Approximate values from a learned model for known or invented materials (not first-principles results)

Formula	Space group	System	Theory	Lattice contribution to the thermal conductivity [W/mK]
CaYGaGeO6	I4_1/a	calculated at 300 K	ML-r²SCAN	5
Ba2ErInS5	Cmc2_1	calculated at 300 K	ML-r2SCAN+rVV10	2.3
Ca2GeBi2O7	P-421m	at 300 K	ML-r²SCAN	1.1
Ba3OS2	Pnma	at 300 K	ML-r2SCAN+rVV10	1.8
AcAlWO6	P-31c	calculated at 300 K	ML-r²SCAN	4
HgCrO4	C2/m	calculated at 300 K	ML-r²SCAN	1.1
CsGaZnTe3	Cmcm	calculated at 300 K	ML-r2SCAN+rVV10	0.7
Rb2LiBS3	C2	calculated at 300 K	ML-r²SCAN	0.6
RbKTeO3	P-3	calculated at 300 K	ML-r²SCAN	0.8
K3Ba3CaP5	P-62m	at 300 K	ML-r2SCAN+rVV10	1.4
Sr3ZnGeH4F8	P-1	at 300 K	ML-r²SCAN	1.5
Se4S2Cl3O15	P4_3	calculated at 300 K	ML-r2SCAN+rVV10	0.8